Estimates, from a fitted model

Table. ML-estimated average atomic volume [Å³].
Ti0.1AlP0.9H8C3Cl3 = 14.22
Rb5V5FeO13F6 = 16.18
K4 Nb8 O34 Si1 V4 = 14.75
Rb3Er2I9 [P63/mmc] = 43.9
O10 Sb2 Te1 Ti1 = 11.82
Cl2 K2 O5 Se1 = 19.86
SiS0.4Se1.6 = 27.7
Hg3AsH5O3 = 14.04
AgBa(PS3)2 = 23.4
As2 Ba5 O15 Ta2 = 15.70
Ba0.8Se0.2SnHg = 30.7
BaZnSiS4 = 24.4
Mg4 N6 O19 = 11.86
LiMnH2CSO6 = 10.87
As9 Bi6 F65 O20 Se4 Te10 = 15.80
CuH8WC2N2O4 [P21/c] = 9.47